Estimated by a model fitted to DFT

formula	method	remark	interfacial work of separation [J/m2]
GaSe(0001) [P-6m2] covered by ScRh3(100) [Pm-3m]	ML-r2SCAN+rVV10	this method failed a lab check: work of separation	1.24
P-3m1 Ti2O(0001) on F-43m CuI(100)	ML-r2SCAN+rVV10	this method failed a lab check: work of separation	2.12
Fd-3m YNi2(111) on Fm-3m La(100)	ML-r2SCAN+rVV10	-	2.36
PdAs2(111) [Pa-3] covered by Ru(0001) [P6_3/mmc]	ML-r2SCAN+rVV10	-	3.74
YCu5(10-10) [P6/mmm] covered by WSi2(101) [I4/mmm]	ML-r2SCAN+rVV10	-	3.22
TaSi2(10-10) [P6_422] covered by WSi2(101) [I4/mmm]	ML-r2SCAN+rVV10	-	3.45
Pd(110) [Fm-3m] covered by Nb3B2(110) [P4/mbm]	ML-r2SCAN+rVV10	-	4.77
MoTe2(0001) [P6_3/mmc] covered by Sc2C(0001) [P-3m1]	ML-r2SCAN+rVV10	this method failed a lab check: work of separation	1.57
OsP2(101) [Pnnm] covered by BaSnO3(100) [Pm-3m]	ML-r2SCAN+rVV10	-	2.41
RbSmS2(0001) [R-3m] covered by Cu(110) [Fm-3m]	ML-r2SCAN+rVV10	this method failed a lab check: work of separation	0.35
PbTe(110) [Fm-3m] covered by ZrH2(101) [I4/mmm]	ML-r2SCAN+rVV10	this method failed a lab check: work of separation	0.85
CdS(0001)A [P6_3mc] covered by PdCoO2(0001) [R-3m]	ML-r2SCAN+rVV10	this method failed a lab check: work of separation	2.28
Sr2NI(11-20) [R-3m] covered by Ta2GaC(0001) [P6_3/mmc]	ML-r2SCAN+rVV10	this method failed a lab check: work of separation	1.21
SbI3(0001) [R-3] covered by Ag2BaS2(0001) [P-3m1]	ML-r2SCAN+rVV10	-	0.45
TiAl3(112) [I4/mmm] covered by LaS(100) [Fm-3m]	ML-r2SCAN+rVV10	-	1.36
Fm-3m TaC(100) on R-3m MgCN2(01-12)	ML-r2SCAN+rVV10	this method failed a lab check: work of separation	1.1
Sb(0001)–Sc-ended aluminium diboride-type ScB2(0001) interface	ML-r2SCAN+rVV10	this method has passed no lab check, and failed one on pairs that react	1.6
HgCdTe2(001) [P-4m2] [zincblende (100)] covered by Cu2CdSnTe4(001) [I-42m]	ML-r2SCAN+rVV10	-	0.4
CuTe(001) [Pmmn] covered by ScGe(010) [Cmcm]	ML-r2SCAN+rVV10	-	1.02
Pm-3m ScPd3(110) on Fm-3m Au(110)	ML-r2SCAN+rVV10	-	3.76
PbTiO3(100) [P4mm] covered by YCo5(11-21) [P6/mmm]	ML-r2SCAN+rVV10	this method failed a lab check: work of separation	2.15
FeRh(110) [Pm-3m] covered by NbP(101) [I4_1md]	ML-r2SCAN+rVV10	-	3.55
Sr4As2O(001) [I4/mmm] covered by BaNb4O6(001) [P4/mmm]	ML-r2SCAN+rVV10	this method failed a lab check: work of separation	1.63
VIr3(110) [Pm-3m] covered by V3Si(110) [Pm-3n]	ML-r2SCAN+rVV10	-	7.02
MnAs(10-11) [P6_3/mmc] covered by Al(111) [Fm-3m]	ML-r2SCAN+rVV10	-	1.83
ThGe(100) [Fm-3m] covered by Ir3Ge7(100) [Im-3m]	ML-r2SCAN+rVV10	-	2.06
P21/m ZrTe3(001) on I41/amd Sn(100)	ML-r2SCAN+rVV10	-	0.54
Pm-3m Ba3SnO(111) on I4/mmm Y2BiO2(101)	ML-r2SCAN+rVV10	-	1.51
Co(0001)–rock salt-type NbC(001) interface	ML-r2SCAN+rVV10	this method has passed no lab check, and failed one on pairs that react	3.11
AgCd2GaS4(100) [Pmn2_1] covered by K2PtCl6(100) [Fm-3m]	ML-r2SCAN+rVV10	-	0.32
GeAsSe(001) [Pnna] covered by Ba3SiO5(001) [I4/mcm]	ML-r2SCAN+rVV10	-	0.41
Mo(110) [Im-3m] covered by Pr(0001) [P6_3/mmc]	ML-r2SCAN+rVV10	-	3.14